Learned estimates of DFT results (not calculations)

ML-r2SCAN+rVV10 with HSE06 band edges predicts that Ia-3 Ho2O3(100) on I-4 ZnGa2S4(100), fit 2 (remark: 4f levels left out) has a valence offset (film less substrate) of -0.9 eV. ML-r2SCAN gives Hf2TiC3 in P-3m1 a resistivity at 300 K of 14 μΩ cm. ML-r2SCAN predicts that a-SiO2 covered by NiCa (remark: a learned potential made the glass; this method failed a lab check) has an effective work function of 3.0 eV. ML-r2SCAN gives Ac and Ta on each other's sites in Ac3Ta3RuO14 in C2 (charge: 0) an energy to exchange two nearby atoms of 3.1 eV. ML-HSE06 with spin–orbit coupling predicts that the AlAsP (P content 62.5%)/In0.3125Al0.3125Ga0.375As heterojunction, (001) orientation, at the in-plane lattice constant of Al0.4375Ga0.5625P (remark: this method failed a lab check) has a hole barrier from the first layer into the second of -0.9 eV. ML-r2SCAN+rVV10 with HSE06 band edges gives an orthorhombic trinickel boride (010) contact on cubic cadmium telluride (110) (remark: this method failed a lab check) an electron barrier of 0.2 eV. ML-r2SCAN+rVV10 gives trigonal platinum diselenide (0001) on top of hexagonal copper(II) sulfide (0001) (remark: this method failed a lab check) a work of separation of 0.8 J/m². ML-r2SCAN+rVV10 with HSE06 band edges gives monolayer antimony telluride supported on osmium(10-10) (remark: this method failed a lab check) an electron barrier of -0.1 eV.